Estimates from a network trained on simulations for possibly hypothetical materials (not first-principles results)

ML-DFT (r2SCAN) run on amorphous Ta29Se71 (remark: a learned potential made the glass) finished: DC dielectric constant = 15.6
ML-DFT (r2SCAN) run on Hg₃O₈Pa₂ (P2₁/c), temperature: 300 finished: κL (avg., isotopically pure, 300 K, r2SCAN-BTE) = 1.83 W/(m K)
ML-r²SCAN+rVV10 run on glassy silicon hafnium oxynitride (Si₀.₅₇Hf₀.₄₃O₀.₈₃₉N₀.₇₇₄) (remark: a learned potential made the glass) finished: mass density (ρ) = 5.99 g/cc
an ML model of a dielectric-dependent hybrid + spin-orbit coupling run on interface of Ba₀.₅Pb₀.₅Hf₀.₂₅Ge₀.₇₅O₃ with LaₓY₁₋ₓScO₃ (x = 0.5) (substrate: K₀.₅Ag₀.₅NbO₃(001)) (remark: this method failed a lab check) finished: Ev(Ba₀.₅Pb₀.₅Hf₀.₂₅Ge₀.₇₅O₃) - Ev(La₀.₅Y₀.₅ScO₃) = 0.40 eV
ML-HSE06 + spin-orbit coupling run on interface of Ge₁₋ₓSnₓ (x = 0.125) with Si₁₋ₓGeₓ (x = 0.40625) (substrate: Si₀.₇₅Ge₀.₂₅(110)) (remark: this method failed a lab check) finished: Ev(Ge₀.₈₇₅Sn₀.₁₂₅) - Ev(Si₀.₅₉₃₇₅Ge₀.₄₀₆₂₅) = 0.91 eV
ML-r²SCAN+rVV10 run on Mo₂NiP (P2₁/m) finished: bulk modulus B0 = 266 GPa
ML-DFT (r2SCAN) run on OSrTeZn (P2₁2₁2₁), temperature: 300 K finished: phonon thermal conductivity of the isotopically pure crystal = 2.08 W/(m K)
ML-DFT (r2SCAN) run on MnSe₄Sn₂ (P2₁), (001)-oriented surface finished: VBM depth below vacuum = 5.19 eV
ML-r²SCAN+rVV10 with HSE06 band edges run on GeSe(001) [Pnma] on top of Te₃SeO₈(001) [P-1] finished: Ev(GeSe) - Ev(Te₃SeO₈) = 2.24 eV
ML-DFT (r2SCAN) run on PdSr₄Y (Cmcm) finished: electron-phonon resistivity at 300 K = 65 μΩ·cm
ML-r²SCAN+rVV10 run on Al₅Br₆I₉Rb₅ (P2₁/c) finished: formation enthalpy = -1.31 eV per atom
ML-hybrid DFT (HSE06) run on glassy Se₀.₄₆As₀.₄₂Ge₀.₁₂ (remark: a learned potential made the glass) finished: estimated band gap Eg excluding band-tail states = 2.05 eV
ML-DFT (r2SCAN) run on O₄PrSb (P2₁/c) (remark: 4f levels left out) finished: estimated VBM–CBM gap = 3.46 eV
ML-DFT (r2SCAN) run on V₅Zr₃ (P-4m2) finished: modulus of elasticity in shear = 29.1 GPa
ML-DFT (r2SCAN) run on CaCoRuSi₂ (I-4m2) finished: Drude plasma energy ħΩ_p = 3.91 eV
ML-DFT (r2SCAN) run on elemental rhodium (Rh), dilute solid solution of manganese finished: dissolution energy from the elemental solute = -0.84 eV
ML-DFT (r2SCAN) run on S₄Si (P1) finished: r2SCAN-calculated ε_inf = 4.45
ML-DFT (r2SCAN) run on glassy As₀.₄₆Se₀.₃₈Ge₀.₁₆ (remark: a learned potential made the glass) finished: DC dielectric constant = 12.0
ML-DFT (r2SCAN) run on AuHgLu₂ (Fm-3m) finished: bulk modulus B0 = 93 GPa
ML-r²SCAN+rVV10 run on amorphous Te77Ti23 oxide (remark: a learned potential made the glass) finished: Young's modulus of elasticity = 52.4 GPa
ML-r²SCAN on a learned potential's paths run on Sr5Nb4O15 (P-3m1), O migration by the vacancy mechanism, charge: -2, path: the easiest finished: activation energy for migration = 0.86 eV
ML-r²SCAN+rVV10 run on glassy S₀.₉₂As₀.₀₈ (remark: a learned potential made the glass) finished: energy of formation from the elements = 0.04 eV per atom
ML-DFT (r2SCAN) run on BaTi on amorphous ZrO2 (remark: a learned potential made the glass; this method failed a lab check) finished: metal gate effective work function = 3.55 eV
ML-DFT (r2SCAN) run on La₄SeSiTe₂ (P2/m), La/Se site exchange, charge: 0 finished: energy cost of swapping two nearby atoms = 5.56 eV
ML-r²SCAN+U+rVV10 and HSE06 run on YTiO3 (Cc) finished: ε(0) = 20.1
ML-DFT (r2SCAN) run on Ca₂H₃I (P-3m1) finished: clamped-ion dielectric permittivity ε(∞) = 4.77
ML-r²SCAN+rVV10 run on glassy Te₀.₄₂S₀.₂₉Ge₀.₂₄Ga₀.₀₅ (remark: a learned potential made the glass) finished: mass density (ρ) = 4.51 g/cc
ML-r²SCAN+rVV10 with HSE06 band edges run on Fm-3m Cu(100) on P63mc MgTe(10-10) (remark: this method failed a lab check) finished: electron barrier height = 1.49 eV
ML-DFT (r2SCAN) run on crystalline VC on amorphous HfO2 with 2 O/nm² between them (remark: a learned potential made the glass) finished: unrelaxed interfacial separation energy per unit area = 2.51 J/m²
ML-DFT (r2SCAN) run on SiO₂/AgRe interface (remark: a learned potential made the glass; this method failed a lab check) finished: metal gate effective work function = 3.89 eV
ML-DFT (r2SCAN) run on Hf2Ni on AlAs(110) finished: interface energy per unit area = 0.40 J/m²
ML-hybrid DFT (HSE06) run on F₆GeMn (R-3), (0001)-oriented surface, from the bulk band edges finished: VBM depth below vacuum = 9.42 eV